Machine-learning estimates for possibly hypothetical materials (not first-principles results)

an ML model of a dielectric-dependent hybrid + spin-orbit coupling gives Ba0.5Sr0.5Zr0.25Sn0.75O3/AgNbO3 on Sr0.5Pb0.5SnO3(001) (remark: this method failed a lab check) an Ev(Ba₀.₅Sr₀.₅Zr₀.₂₅Sn₀.₇₅O₃) - Ev(AgNbO₃) of -1.29 eV.
an ML model of a learned potential gives amorphous La-Al-Ga-O (cation ratio La:Al:Ga = 43:29:28) a mass density ρm of 4.88 g/cc.
ML-r2SCAN predicts that Be₁₃ZnS₁₅(0001) (space group No. 156) has an IP of 5.85 eV.
ML-DD-r²SCANH with spin-orbit coupling predicts that GaBeSiTe₂Se₂ (space group No. 15) has a predicted bandgap of 2.11 eV.
ML-r²SCAN with HSE06 band edges predicts that Mg substituting for I (Mg_I) in C₁₄H₁₇IO₃ (space group No. 2) (in the growth that favours it most) (remark: further charges may be stable) has a defect formation energy at mid-gap of 3.65 eV.
ML-r2SCAN predicts that a dilute Pt solute in α-W has a solution energy relative to the elemental solute of 0.93 eV.
an ML model of a dielectric-dependent hybrid + spin-orbit coupling gives β-Al0.5Ga1.5O3/β-Al0.75In0.25GaO3 on β-Al1.25Ga0.75O3(−201) (remark: this method failed a lab check) an Ev(β-Al₀.₅Ga₁.₅O₃) - Ev(β-Al₀.₇₅In₀.₂₅GaO₃) of -0.15 eV.
ML-HSE06 + spin-orbit coupling gives a CdS₀.₁₂₅Te₀.₈₇₅/magnesium telluride heterostructure (substrate: ZnTe(001)) (remark: this method failed a lab check) an Ec(MgTe) - Ec(CdS₀.₁₂₅Te₀.₈₇₅) of 1.14 eV.
ML-HSE06 gives NbHfYO₆ (space group No. 19) an optical dielectric constant of 4.33.
ML-HSE06 + spin-orbit coupling predicts that Al0.75Ga0.25As/In0.375Al0.25Ga0.375As on GaSb(001) (remark: this method failed a lab check) has an Ec(In₀.₃₇₅Al₀.₂₅Ga₀.₃₇₅As) - Ec(Al₀.₇₅Ga₀.₂₅As) of -0.42 eV.
ML-r²SCAN+rVV10 with HSE06 band edges predicts that the lithium chloride (001) (rock salt structure)–ruthenium aluminide (110) interface has an electron Schottky barrier of 3.77 eV.
ML-r2SCAN gives Pb₃PdLi₅(01-12) (space group No. 156) an E_surf of 0.56 J/m^2.
ML-PBEsol gives Pd₅Cu₄ (space group No. 139) a ρ(300 K) of 4.35 uOhm cm.
ML-r2SCAN predicts that Hf₆KP₃ (space group No. 11) has a bulk modulus B of 78 GPa.
ML-r²SCAN on a learned potential's paths predicts that Mg migration by the vacancy mechanism in BiMg2O2(SbO4) (space group Pnma) (charge: 2, path: the easiest) has a migration barrier Em of 2.13 eV.
ML-r2SCAN predicts that a dilute Sb solute in Nb (space group Im-3m) has a solution energy relative to the elemental solute of -1.06 eV.